These calculated values have been blurred a little, so none is exact.

As for the silica(100) (P4_12_12)/aluminum phosphide (110) (F-43m) interface, the conduction offset (film less substrate) with approximate r2SCAN+rVV10 with HSE06 band edges comes out at about 2.23 eV.
Property: segregation energy from the bulk; system: As_Ge at the a-Ti0.50Ge0.50/Ge contact (plane 3, site 1, 4 Ge neighbours, sample 2); approximate r2SCAN (VASP, relaxed) value: -0.52 eV.
The upper bound on the migration barrier (in all three dimensions) obtained with approximate r²SCAN for diffusion of Ti-site Al via Ti vacancies in hexagonal Ti (P6_3/mmc, hcp) is 1.26 eV.
Checked the approximate HSE06 binding energy (positive if they attract) (between neutral defects) for the Zn-C pair (Zn_In–C_O) in bixbyite In2O3 and got about 3.73 eV.
With exchange and correlation described by approximate r2SCAN+rVV10 with HSE06 band edges, the conduction offset (film less substrate) for the thallium monoselenide (100) (I4/mcm)/silver(III) oxide (110) (Fdd2) interface is -0.07 eV.
This section concerns F on O's site next to F on O's site in HfSiO4 (I41/amd) (remark: the host may rearrange around F_O–F_O(-2); some electrons of F_O–F_O(-4) may be the host's own), whose transition level above valence band (-2/-4) in approximate PBE0 is 7.57 eV.
Here the hole barrier from the first layer into the second for InAs0.0625Sb0.9375/In0.75Al0.0625Ga0.1875Sb on InAs0.0625Sb0.9375(110) (remark: a layer has next to no gap) is given by approximate HSE06+SOC as about 0.12 eV.
Applied to Br as an interstitial at the interface of Si0.75Ge0.25 on Si(110) (1.19×10¹⁴ per cm²) (remark: another sort of site lies lower; the alloy is an ordered stand-in), approximate r²SCAN gives the segregation energy (from the interior of Si0.75Ge0.25) as about 0.07 eV.
Next is the F-Hf pair (F_i–Hf_In) in c-In2O3 (remark: Hf_In–F_i can rearrange into a lower defect; F_i can rearrange into a lower defect), where approximate HSE06 puts the binding energy (positive if they attract) (Hf_In(+1) + F_i(-1) → Hf_In–F_i(0)) at 0.61 eV.
In this work, the transition level below conduction band (+1/0) for the K-B pair (K_i–B_Si) in alpha-quartz SiO2 (P3_221) at the approximate HSE06 level is about 6.42 eV.
For the Si-C pair (Si_B–C_N) in h-BN, the binding energy (positive if they attract) (between neutral defects) expected from approximate HSE06 is about 2.46 eV.
